Estimates, from a fitted model

Table. ML-estimated band gap [electron volts].
LaSeCl<sub>3</sub>O<sub>2</sub> | 4.97
CsPbBr<sub>1.9</sub>I<sub>1.1</sub> | 2.22
Cu1.62Ag0.18S | 1.77
Ta0.05Nb5.95Mn3O11 | 0.98
CoZnSnS<sub>4</sub> | 1.49
Tl<sub>3</sub>V<sub>0.8</sub>Nb<sub>0.2</sub>S<sub>4</sub> | 1.75
Cu<sub>2</sub>K<sub>3</sub>O<sub>0.2</sub>PS<sub>5.8</sub> | 2.21
BaHgSbSe3 | 1.73
LiSb(SO<sub>4</sub>)<sub>2</sub> | 4.78
CuLaS<sub>3</sub> | 1.42
Sr<sub>2</sub>HgTeO<sub>6</sub> | 3.03
KHo<sub>5</sub>Cd<sub>4</sub>S<sub>12</sub> | 2.59
Ba<sub>0.95</sub>Sr<sub>0.05</sub>O | 4.22
Rb<sub>0.96</sub>Cs<sub>0.04</sub>H | 4.73
La<sub>2</sub>CdSe<sub>4</sub> | 1.92
Ga<sub>4</sub>C<sub>3</sub> | 1.57
RbGdPdO<sub>3</sub> | 1.73
CrBr<sub>2.55</sub>O<sub>0.45</sub> | 1.40
NaYFeO<sub>3</sub> | 2.29
Cu<sub>3</sub>Pd<sub>0.0192</sub>Zn<sub>0.0008</sub>N | 1.28
Cu<sub>0.635</sub>Ga<sub>0.62</sub>Ge<sub>0.375</sub>S<sub>1.8</sub>Se<sub>0.2</sub> | 2.19
CsBiO<sub>2</sub> | 2.90
Sr<sub>2</sub>HgSe<sub>3</sub> | 1.99
BaPrAgO<sub>3</sub> | 3.09
ZnCd<sub>3</sub>(SeCl<sub>2</sub>)<sub>2</sub> | 2.85
AgCdSbSe<sub>3</sub> | 1.28
Hf<sub>0.85</sub>Pt<sub>0.15</sub>TiO<sub>4</sub> | 2.89
Sn<sub>0.85</sub>Si<sub>0.15</sub>S<sub>2</sub> | 2.49
KAg<sub>2</sub>BiO<sub>3</sub> | 2.31
K<sub>2</sub>Cu<sub>0.7</sub>Zn<sub>0.3</sub>C<sub>2</sub>O<sub>6</sub> | 2.99
BaBiS2Cl | 1.67
MnHIO | 3.69